# Predictions of a model fitted to DFT for possibly hypothetical materials

1. LiSrAlSb2 in R32: ML-r2SCAN meta-GGA hole eff. mass 0.35 m₀
2. triclinic PuSnAg<sub>2</sub>Br<sub>8</sub> in P-1, no. 2: ML-r2SCAN+rVV10 hole eff. mass 1.70 m₀